Estimated by a model fitted to DFT

{"formula": "HfO₂ (hafnia)", "sg": "Pca2₁", "case": "O-site Te complexed with H at an interstitial site", "xc": "ML-estimated HSE06 hybrid DFT", "remark": "shallow levels aren't counted", "(3+/+) transition level above the valence band [eV]": 1.8}